Learned estimates of DFT results (not calculations).

Formula, Symmetry, Case, Method, Remark, Result
TiNi2Pd8, C2/m, -, ML-r2SCAN, -, estimated band gap 0.0 eV
monoclinic K3Ni2AsO6(131) slab, C2/m, -, ML-r2SCAN+U, -, ionization potential 3.6 eV
monoclinic Rb2YbHgF6, C2, -, ML-r2SCAN, -, formation energy -3.0 eV/atom
Bi4SnTe7, Cm, -, ML-HSE06, -, estimated band gap 0.6 eV
N10H17, P-1, (110) surface, ML-r2SCAN+rVV10, -, ionization potential 4.5 eV
interface of β-Al1.5In0.25Ga0.25O3 with β-Al0.25In0.25Ga1.5O3 (substrate: β-Al0.5In0.25Ga1.25O3(001)), -, -, an ML model of a dielectric-dependent hybrid + spin-orbit coupling, this method failed a lab check, electron barrier from the first layer into the second -0.8 eV
bismuth(01-15) [R-3m]/calcium orthostannate (010) [Pbam] interface, -, -, ML-r2SCAN+rVV10, this method failed a lab check, work of separation 0.7 J/m²
interface of GaAs1−xPx (x = 0.3125) with Al0.3125Ga0.6875As0.75Sb0.25 (substrate: InP(001)), -, -, ML-HSE06 + spin-orbit coupling, this method failed a lab check, electron barrier from the first layer into the second 0.2 eV
tetragonal NaIn3As2Se2, P-4m2, H interstitial (H_i), "an ML model of the study of a defect (r2SCAN, against HSE06's band edges)", further charges may be stable, "defect's formation energy in mid-gap, under the growth that favours it 1.0 eV"
orthorhombic CaPt2OS2, Pmmn, -, ML-r2SCAN, without LO-TO splitting, highest zone-center phonon 632 cm-1
Rh2Sn on InAlAs2(001), -, -, ML-r2SCAN with HSE06 band edges, this method failed a lab check, electron barrier 0.6 eV
gallium nitride covered by amorphous Ti0.8Ge0.2O1.71N0.19, -, -, ML-r2SCAN with hybrid band edges, a learned potential made the glass; this method failed a lab check, electron barrier 0.7 eV
orthorhombic YZrTe2, Imm2, -, ML-r2SCAN, -, bulk modulus 75 GPa
hexagonal Y2Ni12Ge7, P-6, -, ML-r2SCAN, -, bulk modulus 159 GPa
non-crystalline 51.3In2O3–19.7Al2O3–29.1WO3 (mol%), -, -, ML-r2SCAN, a learned potential made the glass, static dielectric constant 15
monoclinic TaNb4C4(20-1) slab, Cm, -, ML-r2SCAN, -, surface energy 2.1 J/m2